Neural-network predictions for known or invented materials:

formula & space group & system & theory & result \\
\hline
potassium zirconium palladium oxide (K₈Zr₃PdO₁₂) & C2 & - & ML-r²SCAN & mh* 9.5 m₀ \\
barium tin nitride (Ba₆SnN₂) & C2/c & (101)-oriented surface & ML-r²SCAN+rVV10 & surface energy per unit area 0.41 J m⁻² \\